Output of a DFT surrogate for materials that may not exist.

amorphous Si31B38N15C16 at 2.525 g/cm³ by ML-DFT-r2SCAN (remark: a learned potential made the glass) -> total dielectric constant (electronic + ionic) 15.2
amorphous Sc59Zr41 oxide by ML-DFT-r2SCAN (remark: a learned potential made the glass) -> total dielectric constant (electronic + ionic) 22.3
amorphous Si61Y30Zn9 oxynitride with 44% N by ML-DFT-r2SCAN (remark: a learned potential made the glass) -> total dielectric constant (electronic + ionic) 11.5
a-In0.2Ge0.26Se0.54 by ML-DFT-r2SCAN (remark: a learned potential made the glass) -> total dielectric constant (electronic + ionic) 20.9
a-La0.58Ti0.42O1.71 by ML-DFT-r2SCAN (remark: a learned potential made the glass) -> total dielectric constant (electronic + ionic) 24.1
a-Ga0.44Ge0.25Se0.07S0.24 by ML-DFT-r2SCAN (remark: a learned potential made the glass) -> total dielectric constant (electronic + ionic) 16.9
amorphous Zn67In23Al10 oxide by ML-DFT-r2SCAN (remark: a learned potential made the glass) -> total dielectric constant (electronic + ionic) 12.9
amorphous Zn52Sn21In20W7 oxide by ML-DFT-r2SCAN (remark: a learned potential made the glass) -> total dielectric constant (electronic + ionic) 15.4
amorphous tantalum calcium yttrium oxynitride (Ca/(Ta+Ca+Y) = 0.21, Y/(Ta+Ca+Y) = 0.04, N/(N+O) = 0.38) by ML-DFT-r2SCAN (remark: a learned potential made the glass) -> total dielectric constant (electronic + ionic) 21.5
amorphous La39Al34Hf27 oxide by ML-DFT-r2SCAN (remark: a learned potential made the glass) -> total dielectric constant (electronic + ionic) 18.1
amorphous Hf87Lu13 oxynitride with 13% N by ML-DFT-r2SCAN (remark: a learned potential made the glass) -> total dielectric constant (electronic + ionic) 20.3
a-Ge0.66B0.22Zn0.12O1.77 by ML-DFT-r2SCAN (remark: a learned potential made the glass) -> total dielectric constant (electronic + ionic) 6.13